These calculated values have been blurred a little, so none is exact.

[approximate HSE06] The (−1/−2) defect level below the bottom of the conduction band for the (Ca_Al–V_O) defect complex in corundum (Al2O3) (remark: at or just beyond a band edge in HSE06) is about 0.2 eV.
In the approximate r2SCAN description of the (F_O–N_O) defect complex in quartz-type GeO2 (remark: the host may rearrange around F_O–N_O(+3); F_O–N_O(+3) may not be converged; F_O–N_O(+1) has rearranged away from the named sites), the (+3/+1) defect level above the top of the valence band is -0.09 eV.
Next is the Ru (20-23) grain boundary with C at interstitial site 3, where approximate r2SCAN (VASP, on a learned potential's structure, mesh ang: 32) puts the per-defect segregation energy at -0.62 eV.
Question: For interstitial H at the In0.25Ga0.75N/GaN(0001) interface (incorporated dose: 2.85x10^14 at/cm2), what is the E(solute at interface) − E(solute in bulk In0.25Ga0.75N) in approximate HSE06? Answer: 0.00 eV.
If approximate HSE06 with spin–orbit coupling is used for Sb substituting for Si on the film side of the interface between Si and amorphous Ti0.50Si0.50 (sample 1, site 9, coordinated by 6 Ti and 3 Si), the resulting ΦBn shift is 0.0 eV.
Using approximate r2SCAN with HSE06 band edges, we find that the p-type barrier height for a Cr3Si contact to Si(110), with Te segregation (remark: this method failed its lab check) is about 0.6 eV.
For P-3m1 La2O3(0001) on P-3m1 CaMg2Bi2(0001), we find the approximate r2SCAN+rVV10 with HSE06 band edges band offset VBM(La2O3) − VBM(CaMg2Bi2) to be -4.4 eV.
